Machine-learning estimates, not calculations

When a 3C-Ag(111)/columbite-type MgNb2O6(010) stack is calculated with ML-estimated r2SCAN+rVV10 (remark: this method failed a lab check: work of separation), the interface separation energy is 0.8 J/m2.
When a rhombohedral Sb(0001)/hexagonal InGaO3(0001) stack is calculated with ML-estimated r2SCAN+rVV10 (remark: this method failed a lab check: work of separation), the interface separation energy is 0.3 J/m2.
When a tetragonal Zr3Te(110)/cubic ScAs(100) stack is calculated with ML-estimated r2SCAN+rVV10, the interface separation energy is 2.4 J/m2.
When a cubic Ca(110)/hexagonal ZnO(11-20) stack is calculated with ML-estimated r2SCAN+rVV10 (remark: this method failed a lab check: work of separation), the interface separation energy is 2 J/m2.
When an orthorhombic Pd3S(110)/monoclinic SrNb2O6(010) stack is calculated with ML-estimated r2SCAN+rVV10 (remark: this method failed a lab check: work of separation), the interface separation energy is 0.9 J/m2.
When the Sn(100)–IrO2(110) interface is calculated with ML-estimated r2SCAN+rVV10 (remark: this method has passed no lab check, and failed one on pairs that react), the work of interfacial separation per unit area is 2.2 J/m2.
We ran ML-estimated r2SCAN+rVV10 on a cubic TaN(100)/hexagonal LaCu2(10-11) stack and found that its interface separation energy is 1.9 J/m2.
When a full-Heusler Co2MnAl(111)/orthorhombic PtSi(101) stack is calculated with ML-estimated r2SCAN+rVV10, the interface separation energy is 4 J/m2.
We ran ML-estimated r2SCAN+rVV10 on a B1 KF(100)/cubic BaS(100) stack and found that its interface separation energy is 0.4 J/m2.
When a hexagonal BaAg5(0001)/GaSe(0001) (P63/mmc) stack is calculated with ML-estimated r2SCAN+rVV10 (remark: this method failed a lab check: work of separation), the interface separation energy is 0.6 J/m2.
We ran ML-estimated r2SCAN+rVV10 on a hexagonal La(0001)/orthorhombic Ca2Ge(001) stack (remark: this method failed a lab check: work of separation) and found that its interface separation energy is 1.3 J/m2.
We ran ML-estimated r2SCAN+rVV10 on a TaN(10-10) (P-6m2)/tetragonal BaTe2(101) stack (remark: this method failed a lab check: work of separation) and found that its interface separation energy is 0.7 J/m2.